Machine-learning estimates, not calculations

- 4H-carborundum, vanadium substituting for carbon adjacent to scandium substituting for silicon: surrogate HSE06 (remark: shallow levels aren't counted) E(+2/+1) - E_VBM 0.33 eV
- monoclinic HfO2, complex of aluminum in place of one hafnium atom and an As_O substitution: surrogate HSE06 (remark: shallow levels aren't counted) distance of the +4/+2 level below the conduction band 3.63 eV